Q: What does ML-r²SCAN+rVV10 give for YScCdS$_{2}$O$_{2}$ (No. 1)?
A: The m$_{dh}$* is 1.67 m0.

Task: estimate the ML-r²SCAN result for Rb$_{3}$TiOF$_{5}$ (No. 148).
Answer: m$_{dh}$* 41 m0

Q: What does ML-r²SCAN+U give for Li$_{2}$Mn$_{5}$Si$_{5}$O$_{16}$ (No. 1)?
A: The m$_{dh}$* is 8.8 m0.

Q: What does ML-r²SCAN+U+rVV10 give for CsPuSnCl6 (P312)?
A: The m$_{dh}$* is 17.4 m0.

Task: estimate the ML-r²SCAN+rVV10 result for Li$_{3}$CePa$_{2}$Br$_{18}$ (No. 108).
Answer: m$_{dh}$* 7.6 m0

Task: estimate the ML-r²SCAN result for La$_{8}$NbZn$_{3}$InO$_{19}$ (No. 3).
Answer: m$_{dh}$* 3.55 m0

Task: estimate the ML-r²SCAN result for Ba$_{2}$ScGaO$_{5}$ (No. 74).
Answer: m$_{dh}$* 2.25 m0

Task: estimate the ML-r²SCAN result for Na$_{3}$In$_{2}$GaSe$_{4}$S$_{2}$ (No. 7).
Answer: m$_{dh}$* 1.63 m0

Q: What does ML-r²SCAN+rVV10 give for BaMnP2Se8 (P-3)?
A: The m$_{dh}$* is 1.20 m0.

Task: estimate the ML-r²SCAN+rVV10 result for FrAg$_{2}$Br$_{3}$ (No. 63).
Answer: m$_{dh}$* 3.15 m0

Task: estimate the ML-r²SCAN+U result for FeHfO3 (R-3).
Answer: m$_{dh}$* 27.2 m0

Q: What does ML-r²SCAN+U give for Ca3PrMn3O3(BO3)4 (Pm)?
A: The m$_{dh}$* is 5.3 m0.

Q: What does ML-r²SCAN give for CaGa$_{2}$O(BO$_{3}$)$_{2}$ (No. 8)?
A: The m$_{dh}$* is 13.6 m0.

Task: estimate the ML-r²SCAN result for LiWO$_{2}$(AsO$_{4}$) (No. 109).
Answer: m$_{dh}$* 5.3 m0

Q: What does ML-r²SCAN give for RbMgZn$_{3}$Sb$_{3}$ (No. 25)?
A: The m$_{dh}$* is 1.04 m0.

Q: What does ML-r²SCAN give for Ca$_{2}$Sr$_{2}$O$_{2}$SeS (No. 8)?
A: The m$_{dh}$* is 1.83 m0.